{"compound": "Y2Ga45Hg3Ge3Pt13", "space_group": "Amm2", "method": "ML-DFT-HSE06", "predicted band gap [eV]": 0.0}
{"compound": "rhombohedral La2 Se1 Sn1 Sr2 Te2", "space_group": "R-3m", "method": "ML-G0W0 with spin-orbit coupling", "predicted band gap [eV]": 0.5}
{"compound": "NiSc6Hf(CoO3)8", "space_group": "R-3", "method": "ML-DD-r2SCANH with spin-orbit coupling", "predicted band gap [eV]": 3.5}
{"compound": "monoclinic Cu1 S3 Sm1 Sr1", "space_group": "Cc", "method": "ML-DFT-HSE06", "remark": "4f levels left out", "predicted band gap [eV]": 2.2}
{"compound": "triclinic Li1 Na23 Nb5 O40 Te8", "space_group": "P-1", "method": "ML-DFT-HSE06", "predicted band gap [eV]": 1.1}
{"compound": "monoclinic Ca6 Mg1 Nb2 O23 Rh5 Zr1", "space_group": "P2", "method": "ML-DFT-HSE06", "predicted band gap [eV]": 0.3}
{"compound": "rhombohedral Bi1 Ca2 Cd1 Sb1", "space_group": "R32", "method": "ML-DD-RSH-CAM with spin-orbit coupling", "predicted band gap [eV]": 0.5}
{"compound": "monoclinic Ca1 K2 S4 U1", "space_group": "P2/m", "method": "ML-DFT-HSE06", "predicted band gap [eV]": 2.4}
{"compound": "BaSr2PbTe4", "space_group": "Cmmm", "method": "ML-DFT-HSE06", "predicted band gap [eV]": 2.5}
{"compound": "HgMg4Se5", "space_group": "P21", "method": "ML-HSEsol", "predicted band gap [eV]": 2.6}
{"compound": "orthorhombic Rb3 Ta1 Te4", "space_group": "Fdd2", "method": "ML-DFT-HSE06", "predicted band gap [eV]": 2.1}
{"compound": "Cu2HgSnTe3S", "space_group": "Cm", "method": "ML-DFT-HSE06", "predicted band gap [eV]": 0.4}
{"compound": "cubic Rh1 Sc1 Te1", "space_group": "F-43m", "method": "ML-DFT-HSE06", "predicted band gap [eV]": 1.1}
{"compound": "BaSrIn2Se5", "space_group": "Pbca", "method": "ML-HSEsol", "predicted band gap [eV]": 2.2}
{"compound": "monoclinic Ge1 O4 Rb4", "space_group": "P2_1/c", "method": "ML-DD-RSH-CAM with spin-orbit coupling", "predicted band gap [eV]": 6.8}
{"compound": "monoclinic O4 Sc1 Y1", "space_group": "P2/c", "method": "ML-DFT-HSE06", "predicted band gap [eV]": 5.4}
{"compound": "monoclinic As4 O2 Sr3", "space_group": "C2/c", "method": "ML-DFT-HSE06", "predicted band gap [eV]": 1.1}
{"compound": "monoclinic Na6 Rb4 S2 Te3", "space_group": "P2_1/c", "method": "ML-DFT-HSE06", "predicted band gap [eV]": 2.8}
{"compound": "cubic Am1 Br6 Cs2 K1", "space_group": "Fm-3m", "method": "ML-DFT-HSE06", "predicted band gap [eV]": 2.7}
{"compound": "LiBa2InTe3", "space_group": "P-3m1", "method": "ML-DFT-HSE06", "predicted band gap [eV]": 1.5}
{"compound": "triclinic In2 Li2 O18 Se4 Sn1", "space_group": "P1", "method": "ML-DFT-HSE06", "predicted band gap [eV]": 4.3}
{"compound": "monoclinic Br6 Sr2 V1", "space_group": "C2/m", "method": "ML-DFT-HSE06", "predicted band gap [eV]": 4.1}
{"compound": "HfGeO4", "space_group": "I41/a", "method": "ML-DD-r2SCANH with spin-orbit coupling", "predicted band gap [eV]": 7.3}
{"compound": "tetragonal Eu1 K2 O12 P4", "space_group": "I-4", "method": "ML-DFT-HSE06", "predicted band gap [eV]": 2.9}